# Predictions of a model fitted to DFT

[ML-DFT (r2SCAN)] Ca₂ZnCu₂ in C2/m: plasma frequency = 4.11 eV
[ML-DFT (r2SCAN)] Cd₃FeNi₁₆Se₁₆ in P4/mnc: plasma frequency = 1.71 eV
[ML-r²SCAN, from the Fermi surface] Y3Mg7Pd8Au in P31m: mean plasma frequency = 4.39 eV
[ML-r²SCAN+rVV10] TlOsOCl₄ in P3̄: plasma frequency = 1.75 eV